| compound | space group | system | method | remark | result |
|---|---|---|---|---|---|
| Co6Pt2Si | Cmcm | - | ML-r2SCAN | - | plasma energy ħω_p 4.3 eV |
| Ir(100) contact to monolayer PbI2 | - | - | ML-r2SCAN+rVV10 with HSE06 band edges | this method failed a lab check | Schottky barrier Φ_n 1.0 eV |
| tetragonal Al4Si4Ni2IrAu | P-4m2, no. 115 | - | ML-r2SCAN | - | K_0 152 GPa |
| C2/m CoGe(001) on F-43m GaAs(110) | - | - | ML-r2SCAN+rVV10 | this method failed a lab check | W_sep 2.2 J m⁻² |
| tetragonal NbHfFeO6 | P4_2nm, no. 102 | - | ML-HSE06 | - | estimated band gap 3.5 eV |
| HgMnReO6 | P321 | - | ML-r2SCAN+U | - | rigidity modulus 33 GPa |
| melt-quenched amorphous Al0.7Ge0.19Mg0.11O0.886N0.436 | - | - | ML-r2SCAN | a learned potential made the glass | static k value 10 |
| double perovskite NbLuCa2O6 | - | - | ML-r2SCAN | - | estimated band gap 3.8 eV |
| rhombohedral Si4SeO7 | R3, no. 146 | - | ML-HSE06 | - | estimated band gap 5.9 eV |
| orthorhombic Co2PO4Cl | Pna2_1, no. 33 | single Cl ↔ O site swap, charge: 0 | ML-r2SCAN+U | - | formation energy of a pair of neighbouring anti-site defects 3.4 eV |
| trigonal Hf5Na4O12 | P-3m1, no. 164 | - | ML-r2SCAN | - | average lattice thermal conductivity κ_L at 300 K without isotope scattering (Boltzmann transport equation, r2SCAN) 2.6 W/m·K |
| orthorhombic Pb3Zn2Be4Br18 | Cmcm, no. 63 | - | ML-HSE06 | - | estimated band gap 4.4 eV |
| TeO2(110) (P4_12_12)/ZnO2H2(001) (P2_12_12_1) heterojunction | - | - | ML-r2SCAN+rVV10 with HSE06 band edges | - | valence band offset E_v(film) − E_v(substrate) 0.8 eV |
| orthorhombic ordered RbBr0.25Cl0.75 | Cmmm, no. 65 | - | ML-r2SCAN+rVV10 | - | estimated band gap 5.2 eV |
| orthorhombic HgW5Ta2Ti | Cmcm, no. 63 | - | ML-r2SCAN | - | rigidity modulus 80 GPa |
| tetragonal Pt2GaNi5B2 | P4/mbm, no. 127 | neutral vacant Ni site, at the Ni-rich extreme | ML-r2SCAN | - | formation energy 0.9 eV |
| AlGe3O8 | I-4m2 | - | ML-r2SCAN | - | rigidity modulus 57 GPa |
| monoclinic O6N4 | P2_1/c, no. 14 | (10-2) surface plane | ML-r2SCAN+D4 | - | ionization potential (IP) 7.8 eV |
| orthorhombic CrTa11 | Cmmm, no. 65 | - | ML-r2SCAN | - | plasma energy ħω_p 5.7 eV |
| VRh deposited on BAs(001) | - | - | ML-r2SCAN with HSE06 band edges | this method failed a lab check | Schottky barrier Φ_n 1.3 eV |
| tetragonal ScNiIO6 | P4_2nm, no. 102 | - | ML-r2SCAN | - | valence-band hole effective mass 8 m0 |
| Ag deposited on c-BN(001) | - | - | ML-r2SCAN | - | energy per unit interface area 5.1 J m⁻² |
| amorphous Co59P32Mo6B3 | - | - | ML-r2SCAN | a learned potential made the glass | gravimetric density 7.6 g cm⁻³ |
| Tc3Ta/a-Al2O3 interface | - | - | ML-r2SCAN | a learned potential made the glass; this method failed a lab check | EWF 4.1 eV |